Estimates for ideal, clean interfaces

Within surrogate r²SCAN+rVV10, the Co2Si (101)/Pt (111) interface is found to have an ideal work of separation of 4.48 J/m².

the MoSe2 (0001)/ScAl3C3 (0001) interface was studied in surrogate r²SCAN+rVV10, where its ideal work of separation equals 1.23 J/m².

Within surrogate r²SCAN+rVV10, the Sc2Te3 (001)/Ag2BaSnS4 (001) interface is found to have an ideal work of separation of 0.54 J/m².

the Cu3Au (111)–BaF2 (110) (fluorite structure) interface was studied in surrogate r²SCAN+rVV10 (remark: this method failed a lab check: a work of adhesion's change between two substrates), where its ideal work of separation equals 0.41 J/m².

the VIr3 (111)/Ca (111) interface was studied in surrogate r²SCAN+rVV10, where its ideal work of separation equals 2.96 J/m².

Within surrogate r²SCAN+rVV10, the ScPt3 (110)/Hf (0001) interface is found to have an ideal work of separation of 6.02 J/m².

the TaC (100)/NbSe2 (0001) interface was studied in surrogate r²SCAN+rVV10, where its ideal work of separation equals 1.37 J/m².

the AgLaOS (001)/CdTe (100) interface was studied in surrogate r²SCAN+rVV10, where its ideal work of separation equals 0.97 J/m².

the Zr3AlN (021)/MgH2 (110) interface was studied in surrogate r²SCAN+rVV10 (remark: this method failed a lab check: work of separation), where its ideal work of separation equals 2.2 J/m².

the Cd (0001)–Si3N4 (0001) (α-silicon nitride structure) interface was studied in surrogate r²SCAN+rVV10 (remark: this method failed its lab check), where its ideal work of separation equals 0.68 J/m².

the Cu2ZnGeS4 (001)/BaTiF6 (10-10) interface was studied in surrogate r²SCAN+rVV10, where its ideal work of separation equals 0.27 J/m².

Within surrogate r²SCAN+rVV10, P3121 BaZnO2(01-12) on R-3m CuRhO2(01-12) is found to have an ideal work of separation of 1.8 J/m².

Within surrogate r²SCAN+rVV10, the RbTmO2 (0001)/rhombohedral InSe (0001) interface is found to have an ideal work of separation of 0.28 J/m².

Within surrogate r²SCAN+rVV10, the Cr3C (011)/LiO (11-20) interface (remark: this method failed a lab check: work of separation) is found to have an ideal work of separation of 5.91 J/m².

Within surrogate r²SCAN+rVV10, Cu(111) on WO3(−101) (monoclinic tungsten trioxide structure) (remark: this method failed a lab check: a work of adhesion's change between two substrates) is found to have an ideal work of separation of 0.81 J/m².

Within surrogate r²SCAN+rVV10, the Ti5Te4 (110)/Pd (111) interface is found to have an ideal work of separation of 2.6 J/m².

the SrNbO3 (010)/KMgH3 (110) interface was studied in surrogate r²SCAN+rVV10 (remark: this method failed a lab check: work of separation), where its ideal work of separation equals 1.25 J/m².

Within surrogate r²SCAN+rVV10, the PtSe2 (0001)/ThNiSn (110) interface (remark: this method failed a lab check: work of separation) is found to have an ideal work of separation of 1.47 J/m².

the Zr (10-10)/Ta (100) interface was studied in surrogate r²SCAN+rVV10, where its ideal work of separation equals 4.21 J/m².

the FeNi3 (111)/Na (110) interface was studied in surrogate r²SCAN+rVV10, where its ideal work of separation equals 1.58 J/m².

Within surrogate r²SCAN+rVV10, the ThNi2 (0001)/HfMo2 (111) interface is found to have an ideal work of separation of 4.9 J/m².

I4/mmm ZrH2(101) on Pnma Pt2Ge3(001) was studied in surrogate r²SCAN+rVV10, where its ideal work of separation equals 2.21 J/m².

Within surrogate r²SCAN+rVV10, the PrHg (110)/SnO2 (100) interface (remark: this method failed a lab check: work of separation) is found to have an ideal work of separation of 2.83 J/m².

Within surrogate r²SCAN+rVV10, the TiTc (110)/NdPt2 (110) interface is found to have an ideal work of separation of 3.87 J/m².

the Cr3C (011)/CuAu (110) interface was studied in surrogate r²SCAN+rVV10, where its ideal work of separation equals 3.75 J/m².

the Nb3Ge (111)/Ge2Sb2Te5 (0001) interface was studied in surrogate r²SCAN+rVV10 (remark: this method failed a lab check: work of separation), where its ideal work of separation equals 2.47 J/m².

Within surrogate r²SCAN+rVV10, Fm-3m TaC(100) on Pnma PdSi(101) is found to have an ideal work of separation of 1.96 J/m².

Within surrogate r²SCAN+rVV10, the Pd2B (101)/Al5C3N (0001) interface (remark: this method failed a lab check: work of separation) is found to have an ideal work of separation of 1.62 J/m².

the Rh (001)–N-terminated MoN (11−20) (δ-MoN structure) interface was studied in surrogate r²SCAN+rVV10 (remark: this method has passed no lab check, and failed one on pairs that react), where its ideal work of separation equals 2.82 J/m².

Within surrogate r²SCAN+rVV10, the Ti5Te4 (110)/Ni3Si (100) interface is found to have an ideal work of separation of 2.51 J/m².

the Ta5N6 (10-10)/Bi2TeO6 (010) interface was studied in surrogate r²SCAN+rVV10 (remark: this method failed a lab check: work of separation), where its ideal work of separation equals 4.53 J/m².

Within surrogate r²SCAN+rVV10, the FeNi (100)/CoSn2 (101) interface is found to have an ideal work of separation of 2.92 J/m².